Cd(0001)/WSi2(001)
functional: ML-r²SCAN+rVV10
remark: this method failed a lab check
interfacial work of separation: 1.54 J/m²

Pt(111)/HfN(001)
functional: ML-r²SCAN+rVV10
remark: this method failed a lab check
interfacial work of separation: 4.50 J/m²

Ni(001) on Pd2Si(11−21) (Fe2P structure)
functional: ML-r²SCAN+rVV10
remark: this method failed a lab check
interfacial work of separation: 3.77 J/m²

Ag(001) on ScB2(10−11) (aluminium diboride structure)
functional: ML-r²SCAN+rVV10
remark: this method failed a lab check
interfacial work of separation: 2.18 J/m²

Ca(001)/NbN(001)
functional: ML-r²SCAN+rVV10
remark: this method failed a lab check
interfacial work of separation: 1.36 J/m²

Pb(001)/LiCl(001)
functional: ML-r²SCAN+rVV10
remark: this method failed a lab check
interfacial work of separation: 0.22 J/m²

Au(111)/ZrSi(210)
functional: ML-r²SCAN+rVV10
remark: this method failed a lab check
interfacial work of separation: 2.57 J/m²

Cu(111)/Nb-ended Nb2AlC(0001)
functional: ML-r²SCAN+rVV10
remark: this method failed a lab check
interfacial work of separation: 4.31 J/m²

CuAu(101)/Mo-ended Mo3Si(110)
functional: ML-r²SCAN+rVV10
remark: this method failed a lab check
interfacial work of separation: 3.52 J/m²

CoAl(110)/KTaO3(110)
functional: ML-r²SCAN+rVV10
remark: this method failed a lab check
interfacial work of separation: 1.14 J/m²

Sn(100) on GeO2(0001) (quartz structure)
functional: ML-r²SCAN+rVV10
remark: this method failed a lab check
interfacial work of separation: 0.31 J/m²

Pt(001)/NaTaO3(001)
functional: ML-r²SCAN+rVV10
remark: this method failed a lab check
interfacial work of separation: 1.17 J/m²

Ru(0001)/MgGa2O4(001)
functional: ML-r²SCAN+rVV10
remark: this method failed a lab check
interfacial work of separation: 1.17 J/m²

K(110) on Ti2N(110) (anti-rutile structure)
functional: ML-r²SCAN+rVV10
remark: this method failed a lab check
interfacial work of separation: 0.89 J/m²

Ru(0001) on Pd2Si(0001) (Fe2P structure)
functional: ML-r²SCAN+rVV10
remark: this method failed a lab check
interfacial work of separation: 3.68 J/m²

Ag(111)/S-ended Ti2SC(0001)
functional: ML-r²SCAN+rVV10
remark: this method failed a lab check
interfacial work of separation: 1.49 J/m²

Ir(001)/TaN-ended Ta2N(−12−11)
functional: ML-r²SCAN+rVV10
remark: this method failed a lab check
interfacial work of separation: 5.68 J/m²

In(101)/α-silicon nitride-structured Si3N4(10−10)
functional: ML-r²SCAN+rVV10
remark: this method failed a lab check
interfacial work of separation: 1.50 J/m²

Ir(001)/ZnGa2O4(001)
functional: ML-r²SCAN+rVV10
remark: this method failed a lab check
interfacial work of separation: 1.59 J/m²

Tl(0001) on CaF2(111) (fluorite structure)
functional: ML-r²SCAN+rVV10
remark: this method failed a lab check
interfacial work of separation: 0.28 J/m²

Ni(111) on Ti-ended Ti5Si3(0001) (Mn5Si3 structure)
functional: ML-r²SCAN+rVV10
remark: this method failed a lab check
interfacial work of separation: 4.17 J/m²

Ag(001) on MgF2(101) (rutile structure)
functional: ML-r²SCAN+rVV10
remark: this method failed a lab check
interfacial work of separation: 0.46 J/m²

Rh(111) on Pt2Si(100) (ThH2 structure)
functional: ML-r²SCAN+rVV10
remark: this method failed a lab check
interfacial work of separation: 3.90 J/m²

Au(111)/Al-ended Ta2AlC(0001)
functional: ML-r²SCAN+rVV10
remark: this method failed a lab check
interfacial work of separation: 3.28 J/m²

Re(0001) on BiOCl(001) (matlockite structure)
functional: ML-r²SCAN+rVV10
remark: this method failed a lab check
interfacial work of separation: 0.56 J/m²

CuPd(110)/CoSi(001)
functional: ML-r²SCAN+rVV10
remark: this method failed a lab check
interfacial work of separation: 3.55 J/m²

TiN(001)/MgB2(10−11)
functional: ML-r²SCAN+rVV10
remark: this method failed a lab check
interfacial work of separation: 1.66 J/m²

Pb(001)/B-ended MoB2(0001)
functional: ML-r²SCAN+rVV10
remark: this method failed a lab check
interfacial work of separation: 1.42 J/m²

RuAl(110)/rutile-structured SiO2(110)
functional: ML-r²SCAN+rVV10
remark: this method failed a lab check
interfacial work of separation: 1.19 J/m²

Y(0001)/ReB2(11−20)
functional: ML-r²SCAN+rVV10
remark: this method failed a lab check
interfacial work of separation: 4.27 J/m²

Co(0001)/SrVO3(110)
functional: ML-r²SCAN+rVV10
remark: this method failed a lab check
interfacial work of separation: 1.48 J/m²

V(110)/corundum-structured In2O3(0001)
functional: ML-r²SCAN+rVV10
remark: this method failed a lab check
interfacial work of separation: 3.09 J/m²